Estimates, from a fitted model

For each compound: ML-estimated α_L [10⁻⁶ K⁻¹]; ML-estimated thermal conductivity [W/mK]; ML-estimated volume per atom [Å³]; ML-estimated enthalpy of formation [eV/atom]
Rb2Ge6O13 8.0 3.14 13.67 -2.02
Ho2Cr3NO10 9.1 2.24 11.20 -2.60
P-1 Sr2Cu7As6O24 9.2 2.46 12.47 -1.52
lithium ruthenium arsenide (LiRu2As2) 13.7 11.3 15.41 -0.44
manganese zinc oxide (Mn0.73Zn0.27O) 10.3 5.8 11.29 -1.97
In-Ga compound InGa2 (I41/amd) 24.4 62 21.0 -0.01
WSeO4 14.3 2.49 14.26 -1.56
hafnium cobalt zinc oxide (HfCo0.2Zn0.8O3) 7.5 2.71 11.58 -2.95
Ta-Pt compound Ta0.03Pt0.97 9.0 44.5 15.17 -0.04
LaAl13 16.9 43.8 18.50 -0.16
lithium chlorate (LiClO3) 44.1 1.71 12.67 -0.78
Co2PO4OF 8.4 4.47 10.67 -1.96
nickel zinc sulfide (Ni0.34Zn0.66S) 9.9 3.52 18.27 -0.77
Cs4S11 35.7 0.80 31.3 -0.71
lithium silver chloride (Li0.25Ag0.75Cl) 32.2 0.51 21.3 -0.98
barium cadmium titanium oxide (BaCdTi2O6) 9.6 2.09 12.32 -2.99
molybdenum aluminum carbide (Mo2AlC) 8.3 27.5 12.98 -0.23
bismuth dysprosium vanadium oxide (Bi0.39Dy0.61VO4) 5.7 2.42 13.74 -2.68
Sm6CuC11N20 10.2 4.23 13.98 -0.65
lithium lanthanum sulfide (LiLaS2) 17.2 1.84 21.9 -2.12
LaCO3F0.9I0.1 14.3 2.51 13.03 -2.95
Al0.4Sc0.6N 7.7 9.0 10.47 -1.90
BeZn3CN4 8.9 3.46 11.48 -0.37
Ta2CSe 9.1 18.4 15.21 -0.76